Values estimated by a neural network (not simulated directly).

* Sr₃InGa (space group No. 12): ML-r²SCAN estimated band gap 0.00 eV
* Nd2SnS5 (space group Pbam): ML-r²SCAN+rVV10 (remark: 4f levels left out) estimated band gap 0.14 eV
* TaTi₁₅S₈O₂₄ (space group No. 99): ML-r²SCANh estimated band gap 0.16 eV
* BiF3 (space group Cc): ML-r²SCAN+U estimated band gap 5.38 eV
* Ba₅U₂Si₂O₂₀ (space group No. 74): ML-r²SCAN estimated band gap 1.75 eV
* Hf3ZnN (space group C2/m): ML-r²SCAN estimated band gap 0.00 eV
* Cs₁₂Zn₅GeSe₁₂ (space group No. 1): ML-r²SCAN+rVV10 estimated band gap 2.22 eV
* PdPt₇ (space group No. 187): ML-r²SCAN estimated band gap 0.00 eV